Surrogate-model predictions

ML-estimated HSE06 run on alpha-quartz O2Si (P3221), fluorine dopant on an oxygen site neighboring a potassium interstitial defect (remark: shallow levels aren't counted) finished: (0/2+) CTL above the VBM = 3.86 eV
estimated HSE06 run on HfO2 (Pca21), selenium dopant on an oxygen site neighboring an iron interstitial defect (remark: shallow levels aren't counted) finished: (3-/2-) CTL above the VBM = 5.98 eV
estimated HSE06 run on β-Ga2O3, manganese dopant on a gallium site neighboring interstitial oxygen (remark: shallow levels aren't counted) finished: (0/+) CTL above the VBM = 1.6 eV
ML-estimated HSE06 run on monoclinic ZrO2 (P21/c), As on O's site next to F on O's site (remark: shallow levels aren't counted) finished: (-/0) CTL above the VBM = 5.18 eV
ML-HSE06 run on alpha-Al2O3, lanthanum dopant on an aluminum site neighboring a copper interstitial defect (remark: shallow levels aren't counted) finished: (+/2+) CTL above the VBM = 2.81 eV
ML-predicted HSE06 run on 4H-CSi, fluorine dopant on a carbon site neighboring a vanadium interstitial defect (remark: shallow levels aren't counted) finished: (-/0) CTL above the VBM = 3.1 eV
ML-estimated HSE06 run on diamond cubic Si (Fd-3m), substitutional gold neighboring substitutional gold (remark: shallow levels aren't counted) finished: (2-/-) CTL above the VBM = 0.98 eV
ML-estimated HSE06 run on ZB AsGa, magnesium dopant on a gallium site neighboring a phosphorus dopant on a gallium site (remark: shallow levels aren't counted) finished: (-/0) CTL above the VBM = 1.1 eV
ML-HSE06 run on cassiterite (O2Sn), barium dopant on a tin site neighboring a magnesium dopant on a tin site (remark: shallow levels aren't counted) finished: (-/0) CTL above the VBM = 1.36 eV
ML-estimated HSE06 run on hafnon (HfO4Si), arsenic dopant on a silicon site neighboring a magnesium dopant on a silicon site (remark: shallow levels aren't counted) finished: (-/0) CTL above the VBM = 1.28 eV